Machine-learning estimates, not calculations

AlN [P63mc], migration of interstitial Ba, wurtzite, charge +2 by surrogate HSE06 => long-range migration barrier 1.21 eV
HfSiO4 [I41/amd], interstitial Fe atom in charge state +2, zircon-type by ML-r2SCAN => migration enthalpy 0.55 eV
HfO2 [P21/c], Fe migration by the interstitial mechanism, monoclinic, charge 0 by ML-predicted HSE06 => rate-limiting migration barrier 2.33 eV
diamond-cubic Ge, first-neighbour pair formed by one H atom in an interstitial position and the K_i defect by ML-HSE06 => energy released by the reaction H_i(+1) + K_i(+1) → H_i–K_i(+2) -0.01 eV
θ-Al2O3, Sc on Al's site next to interstitial Cr by ML-predicted HSE06 => binding energy for Sc_Al(0) + Cr_i(+1) → Sc_Al–Cr_i(+1) 0.19 eV
monoclinic ZrO2, In substituting for Zr next to Na at a Zr site by ML-HSE06 => binding energy (positive if they attract) (In_Zr(-1) + Na_Zr(+1) → In_Zr–Na_Zr(0)) 0.67 eV
zinc-blende InP [F-43m], Si on In's site next to interstitial vanadium (V, which isn't a vacancy) by ML-hybrid DFT (HSE06) (remark: shallow levels aren't counted) => donor level (+1/0) above E_v 1.28 eV
4H-SiC, S on C's site next to interstitial Cl by ML-predicted HSE06 (remark: shallow levels aren't counted) => transition level for +3/+1 relative to the VBM 1.26 eV
β-Ga2O3, As on the O sublattice directly beside Ca on the Ga sublattice by surrogate HSE06 (remark: shallow levels aren't counted) => E(0/-1) − E_VBM 2.9 eV
wurtzite GaN [P63mc], Cu on the Ga sublattice as a nearest neighbour of C substituting for N by estimated HSE06 => energy lowering upon pairing, C_N(+1) + Cu_Ga(0) → C_N–Cu_Ga(+1) 2.47 eV
rutile TiO2, Sn-on-Ti substitution next to Al at a site normally held by Ti by surrogate HSE06 (remark: shallow levels aren't counted) => thermodynamic +1/-1 level above the valence band 0.36 eV
α-CaF2, 1NN complex of the In_Ca substitutional defect with Ta at a site normally held by Ca by ML-predicted HSE06 => binding energy (positive if they attract) (between neutral defects) 1.33 eV
diamond cubic Si, Br substituting for Si paired with Pt substituting for Si by estimated HSE06 (remark: shallow levels aren't counted) => transition level below conduction band (+3/+2) 1.13 eV
bixbyite In2O3, Mo interstitial [+6] by ML-r2SCAN => long-range migration barrier 1.75 eV
SiO2 [P3221], Sb(i) carrying total charge +5, α-quartz by ML-r2SCAN => energy barrier for diffusion (excluding formation) 1.4 eV
Hf0.5Zr0.5O2 in hafnia's polar orthorhombic form, with Hf and Zr in alternate (001) planes, Al on Zr's site next to Mg on Zr's site by ML-predicted HSE06 => pair binding energy for a Fermi level at the host's own trapped hole's level 1.18 eV
tetragonal SnO, Be_Sn-N_O pair by estimated HSE06 (remark: shallow levels aren't counted) => 0/-1 level relative to the VBM 0.26 eV
A-type La2O3, F on O's site next to interstitial Fe by estimated HSE06 => defect-pair binding energy for F_O(+1) + Fe_i(+3) → F_O–Fe_i(+4) -0.42 eV
rock-salt MgO, Sc-on-Mg substitution as a nearest neighbour of Re at a site normally held by Mg by ML-HSE06 (remark: shallow levels aren't counted) => transition level above valence band (0/-1) 6.32 eV
zinc-blende AlAs, Si_Al substitution next to a W_Al substitution by ML-estimated HSE06 => binding energy, neutral complex from neutral partners 0.63 eV
wurtzite ZnO [P63mc], Cu occupying one Zn site as a nearest neighbour of one Ta atom in place of a host Zn atom by ML-HSE06 => energy lowering upon pairing, Cu_Zn(0) + Ta_Zn(+1) + e⁻ → Cu_Zn–Ta_Zn(0) 0.63 eV
β-Si3N4, first-neighbour pair formed by the Si_i defect and a single Ti atom replacing Si by ML-predicted HSE06 => equilibrium binding energy at mid-gap 1.42 eV
cubic Y2O3, Ni on Y's site next to Zr on Y's site by estimated HSE06 => stabilization energy of the pair in Ni_Y(-1) + Zr_Y(+1) → Ni_Y–Zr_Y(0) 0.43 eV
C [Fd-3m], nearest-neighbour pair of the Pt-on-C substitution and the Au-on-C substitution by ML-HSE06 (remark: shallow levels aren't counted) => ε(-1/-2) above the valence band maximum 4.05 eV
cubic Sc2O3, V_Sc defect adjacent to the Cl interstitial by ML-estimated HSE06 (remark: shallow levels aren't counted) => E(-1/-2) − E_VBM 1.92 eV
BN [F-43m], germanium migration by the interstitial mechanism, zinc-blende, charge +2 by ML-estimated HSE06 => migration barrier 2.62 eV
zinc-blende GaAs [F-43m], Se_As substitutional defect as a nearest neighbour of the As vacancy by surrogate HSE06 (remark: shallow levels aren't counted) => energy of the +2/0 transition below the conduction band bottom 0.87 eV
rutile SnO2, C on Sn's site next to interstitial H by ML-estimated HSE06 => neutral-state association energy 1.46 eV
wurtzite BeO, Ag_Be-Lu_Be pair by ML-estimated HSE06 => reaction energy gain for Ag_Be(-3) + Lu_Be(-1) → Ag_Be–Lu_Be(-4) 0.71 eV
rhombohedral LaAlO3, Cl on the O site next to a Cu interstitial by estimated HSE06 => binding energy for all-neutral constituents 1.19 eV
cuprite Cu2O, B substituting for Cu and the Na_i defect side by side by surrogate HSE06 => fixed-charge binding energy for B_Cu(0) + Na_i(+1) → B_Cu–Na_i(+1) 0.25 eV